Estimated by a model fitted to DFT

ML-predicted DFT-r2SCAN predicts that vacancy-mediated Te diffusion on the Au sublattice in fcc Au in Fm-3m has a migration barrier of 0.66 eV.
ML-estimated DFT-r2SCAN gives vacancy-mediated Nb diffusion on the C sublattice in 4H-SiC in P63mc (charge state +2) a migration barrier of 5.42 eV.
estimated DFT-HSE06 predicts that a pair made of vanadium in an interstitial position and a Cl-on-O substitution in monoclinic Ga2O3 (remark: shallow levels aren't counted) has a trap level Et − Ev (1+/2+) of 3.5 eV.
estimated DFT-HSE06 predicts that Ge on Hf's site next to Mg on Zr's site in HfZrO4 in Pc (an ordered alloy) (remark: shallow levels aren't counted) has a trap level Et − Ev (4-/2-) of 4.5 eV.
ML-DFT-HSE06 predicts that Cl on N's site next to Ti on B's site in h-BN in P63/mmc has a pairing energy for (Cl_N–Ti_B)^{1+} from Cl_N^{1+} + Ti_B^{0} (energy released on pairing) of 2.82 eV.
ML-predicted DFT-HSE06 predicts that Ca on Zr's site next to interstitial vanadium (V, which isn't a vacancy) in monoclinic ZrO2 in P21/c (remark: shallow levels aren't counted) has a trap level Et − Ev (0/1+) of 2.77 eV.
ML-predicted DFT-HSE06 gives the P-Al pair (P_O–Al_Ge) in alpha-quartz GeO2 in P3121 a pairing energy for (Al_Ge–P_O)^{2-} from Al_Ge^{1-} + P_O^{1-} (energy released on pairing) of -1.01 eV.
ML-estimated DFT-r2SCAN gives Te migration by the interstitial mechanism in MoS2 in P63/mmc (bulk 2H, charge 0) a migration barrier of 0.88 eV.
ML-DFT-HSE06 gives Si on Hf's site next to interstitial vanadium (V, which isn't a vacancy) in monoclinic HfO2 in P21/c a pairing energy for Fermi level at the host's own trapped hole's level (energy released on pairing) of 0.89 eV.
surrogate DFT-HSE06 gives Re on Al's site next to interstitial Cr in alpha-Al2O3 in R-3c (remark: shallow levels aren't counted) a trap level Et − Ev (1+/2+) of 3.88 eV.
ML-DFT-r2SCAN gives vacancy-mediated Ba diffusion on the Ga sublattice in zinc-blende GaAs in F-43m (charge state -4) a migration barrier of 2.48 eV.
estimated DFT-HSE06 gives the N-B pair (N_Si–B_Ge) in zinc-blende Si0.5Ge0.5 (chemically ordered alloy) a pairing energy for Fermi energy at mid-gap (energy released on pairing) of 0.02 eV.